A fitted model's guesses for materials that may not exist (not simulated directly):

tetragonal Cu<sub>2</sub>CaSnS<sub>4</sub> [I-4, tetragonal]
functional: ML-HSE06 with spin-orbit coupling where it matters, averaged at 300 K, over all directions
mean hole mass in HSE06: 1.50 mₑ